Machine-learning estimates, not calculations

{"formula": "hexagonal Ta5N6(10-10)/rhombohedral Ga2O3(01-12) stack", "xc": "ML-r²SCAN+rVV10", "remark": "this method failed a lab check: work of separation", "work of interfacial separation [J/m^2]": 3.06}
{"formula": "cubic Ni3Ge(100)/rock-salt LiF(100) stack", "xc": "ML-r²SCAN+rVV10", "remark": "this method failed a lab check: work of separation", "work of interfacial separation [J/m^2]": 0.55}
{"formula": "tetragonal WSi2(101)/cubic NaBr(100) stack", "xc": "ML-r²SCAN+rVV10", "remark": "this method failed a lab check: work of separation", "work of interfacial separation [J/m^2]": 0.37}
{"formula": "R-3m GeSb2Te4(0001) on P21/m HfS3(001)", "xc": "ML-r²SCAN+rVV10", "work of interfacial separation [J/m^2]": 0.29}
{"formula": "Ba(110) on a cubic perovskite-structured KTaO3(110) substrate", "xc": "ML-r²SCAN+rVV10", "remark": "this method failed a lab check: a work of adhesion's change between two substrates", "work of separation (WoS) [J/m^2]": 1.25}
{"formula": "rhombohedral TlSbTe2(0001)/cubic Ge(111) stack", "xc": "ML-r²SCAN+rVV10", "work of interfacial separation [J/m^2]": 0.57}
{"formula": "hexagonal Ti(0001)/hexagonal TiSe(10-10) stack", "xc": "ML-r²SCAN+rVV10", "work of interfacial separation [J/m^2]": 2.74}
{"formula": "orthorhombic Fe3C(010)/orthorhombic BaI2(001) stack", "xc": "ML-r²SCAN+rVV10", "remark": "this method failed a lab check: work of separation", "work of interfacial separation [J/m^2]": 0.63}
{"formula": "rhombohedral LaCuO3(11-20)/cubic Cu3TaSe4(110) stack", "xc": "ML-r²SCAN+rVV10", "remark": "this method failed a lab check: work of separation", "work of interfacial separation [J/m^2]": 0.92}
{"formula": "Pmc21 ScAlN2(100) [wurtzite (11-20)] on P3121 Se(10-10)", "xc": "ML-r²SCAN+rVV10", "work of interfacial separation [J/m^2]": 0.83}
{"formula": "tetragonal LaOF(100)/orthorhombic PtGeSe(010) stack", "xc": "ML-r²SCAN+rVV10", "work of interfacial separation [J/m^2]": 0.48}
{"formula": "Ce(111) on NbN(110) (rock salt structure)", "xc": "ML-r²SCAN+rVV10", "remark": "this method has passed no lab check, and failed one on pairs that react", "work of separation (WoS) [J/m^2]": 3.59}